## C12H10MgO5S (#15)
ML-r2SCAN shifted to the HSE06 gap results
V-number: 21.6

## BaMnF6 (R-3)
ML-r2SCAN+U shifted to the HSE06 gap results
V-number: 43.3

## CsSn2Co2F11 (#12)
ML-r2SCAN+U shifted to the HSE06 gap results
V-number: 25.8

## ScAg11P2I4F20 (#2)
ML-r2SCAN shifted to the HSE06 gap results
V-number: 14.5

## CsNaRe2O8 (#164)
ML-r2SCAN shifted to the HSE06 gap results
V-number: 33.6

## C16H32MnN14O6 (P-1)
ML-r2SCAN+rVV10 shifted to the HSE06 gap results
V-number: 41.7

## BeAl2PaO6 (P1)
ML-r2SCAN+U shifted to the HSE06 gap results
V-number: 25.3

## SrMgNbO4F (#15)
ML-r2SCAN shifted to the HSE06 gap results
V-number: 42.6

## AgFe2F12 (#2)
ML-r2SCAN+rVV10 shifted to the HSE06 gap results
V-number: 6.6

## MnSnO4 (#65)
ML-r2SCAN+U shifted to the HSE06 gap results
V-number: 13.7

## Cd13H16N2O5 (P-1)
ML-r2SCAN+rVV10 shifted to the HSE06 gap results
V-number: 10.0

## CuAl(SO4)2 (#4)
ML-r2SCAN shifted to the HSE06 gap results
V-number: 71

## HgRe2O8 (#147)
ML-r2SCAN+rVV10 shifted to the HSE06 gap results
V-number: 25.8

## BiLaO3 (Pnma)
ML-r2SCAN shifted to the HSE06 gap results
V-number: 21.8

## C12H14AgF6N6Sb (#15)
ML-r2SCAN+rVV10 shifted to the HSE06 gap results
V-number: 16.6

## Ca4Mg3CuF16 (#15)
ML-r2SCAN+U shifted to the HSE06 gap results
V-number: 112

## NaCaIrH6 (#216)
ML-r2SCAN shifted to the HSE06 gap+SOC results
V-number: 31.1

## HGaI4 (#82)
ML-r2SCAN+rVV10 shifted to the HSE06 gap results
V-number: 13.9

## K2OsZnH6 (#6)
ML-r2SCAN shifted to the HSE06 gap results
V-number: 20.8

## Tl2Ge2Cl3F3 (I-42m)
ML-r2SCAN+rVV10 shifted to the HSE06 gap results
V-number: 15.4

## BiAl2EuO6 (#15)
ML-r2SCAN shifted to the HSE06 gap+SOC results
V-number: 14.4

## C10H10Cl4N6Mg (#36)
ML-r2SCAN+rVV10 shifted to the HSE06 gap results
V-number: 25.9

## Bi2ScGaO6 (#8)
ML-r2SCAN+U shifted to the HSE06 gap results
V-number: 21.4

## CaV2Br6 (C2/m)
ML-r2SCAN+U+rVV10 shifted to the HSE06 gap results
V-number: 32.5

## CsTlMgCl6 (#149)
ML-r2SCAN+rVV10 shifted to the HSE06 gap results
V-number: 21.6

## PrCoO3 (#62)
ML-r2SCAN+U shifted to the HSE06 gap results
V-number: 8.1

## Pb3Ga3VSi2O14 (#150)
ML-r2SCAN shifted to the HSE06 gap results
V-number: 25.4

## K3AtBr2 (P-3m1)
ML-r2SCAN+rVV10 shifted to the HSE06 gap results
V-number: 27.3

## HfSn3Ge8Te18O6 (#40)
ML-r2SCAN shifted to the HSE06 gap results
V-number: 7.0

## CsNaO (#129)
ML-r2SCAN+rVV10 shifted to the HSE06 gap results
V-number: 20.7

## CsAgTl2Br8 (#129)
ML-r2SCAN+rVV10 shifted to the HSE06 gap results
V-number: 7.0

## TlScGeBr6 (#149)
ML-r2SCAN+rVV10 shifted to the HSE06 gap results
V-number: 13.4